Neural-network predictions for possibly hypothetical materials (not calculations)

1. Sr2Ca3Si2Ag2O10 in F-43m, cubic: ML-r2SCAN+U cv at 298 K 0.504 kJ/(kg K)
2. SrPtS2 in Pmc21: ML-r2SCAN meta-GGA cv at 298 K 0.265 kJ/(kg K)
3. Ir3Sn in Pm-3n, cubic: ML-r2SCAN meta-GGA cv at 298 K 0.140 kJ/(kg K)
4. SnB7 in P-43m, cubic: ML-r2SCAN meta-GGA cv at 298 K 0.543 kJ/(kg K)
5. MnGaS3 in Pnma, orthorhombic: ML-r2SCAN meta-GGA cv at 298 K 0.512 kJ/(kg K)
6. MgSr2O6 in C2/m: ML-r2SCAN+U+rVV10 cv at 298 K 0.605 kJ/(kg K)
7. ordered K0.5Na0.5MgP in P4mm, tetragonal: ML-r2SCAN meta-GGA cv at 298 K 0.780 kJ/(kg K)
8. CoNi4 in R-3m, rhombohedral: ML-r2SCAN meta-GGA cv at 298 K 0.389 kJ/(kg K)